Values estimated by a neural network for real and hypothetical materials.

Task: estimate the ML-r²SCAN result for the (331) surface of CuAl2 (Fd-3m).
Answer: γ_surf 1.2 J/m²

Task: estimate the ML-r²SCAN+rVV10 result for a-Ga0.1As0.45Se0.45 (remark: a learned potential made the glass).
Answer: tensile modulus 22 GPa

Task: estimate the ML-r²SCAN+rVV10 result for Te3Ru2W2Se3 (Cmme).
Answer: bulk modulus 42 GPa

Task: estimate the ML-HSE06 result for Sn2SeO9As2 (P2_1/c).
Answer: predicted bandgap energy 4.2 eV

Q: What does ML-r²SCAN give for a neutral Cs monovacancy in Pd3Cs2 (R-3m) (Cs-rich)?
A: The E_f is 1.3 eV.

Q: What does an ML model of a dielectric-dependent hybrid with spin–orbit coupling give for a La0.5Bi0.5Sc0.5Y0.5O3/SrHfxSn1−xO3 (x = 0.25) heterostructure, coherently strained to (001)-oriented SrSnO3 (remark: this method failed a lab check)?
A: The conduction band offset of the second layer with respect to the first layer is 0.0 eV.

Q: What does ML-r²SCAN+rVV10 give for SnSr2Te4 (Ama2)?
A: The m_h* is 0.9 m0.

Q: What does ML-r²SCAN+rVV10 with HSE06 band edges give for an In(101) contact to single-layer InSe (remark: this method failed a lab check)?
A: The Schottky barrier height for electrons is 0.1 eV.

Task: estimate the ML-r²SCAN+rVV10 with HSE06 band edges result for P4/mmm TiAlN2(110) [rock salt (100)] on Ima2 Sr2In2O5(100) (remark: this method failed a lab check).
Answer: Schottky barrier height for electrons 0.4 eV

Task: estimate the ML-r²SCAN+rVV10 with HSE06 band edges result for hexagonal TaB2(10-12) on a rhombohedral KTbS2(10-14) substrate (remark: this method failed a lab check; 4f levels left out).
Answer: Schottky barrier height for electrons 0.6 eV

Q: What does ML-r²SCAN, quasi-harmonic to first order give for IrCoMg (Imma)?
A: The mean linear thermal expansion coefficient at 300 K from r2SCAN is 10 ppm/K.

Q: What does ML-r²SCAN give for a-HfO2 with a CoRu overlayer, with 2 O/nm² at the interface (remark: a learned potential made the glass)?
A: The work of separation with slabs frozen at the interface geometry is 2.2 J/m².

Task: estimate the ML-r²SCAN result for K2MgMoO2(PO4)2 (P1).
Answer: average LTC at 300 K excluding isotope scattering, from r2SCAN Boltzmann transport calculations 1.2 W/(m K)

Task: estimate the ML-HSE06 result for Cr on Ta's site in InTaO4 (P2/c) (remark: further charges may be stable).
Answer: (+/0) level relative to the valence band maximum 1.3 eV

Q: What does ML-r²SCAN with HSE06 band edges give for an YPt2/AlGaAs2(001) Schottky contact (remark: this method failed a lab check)?
A: The Schottky barrier height for electrons is 0.7 eV.

Task: estimate the ML-r²SCAN result for Ni2Fe2Er(105) surface (I4/mmm).
Answer: γ_surf 2.0 J/m²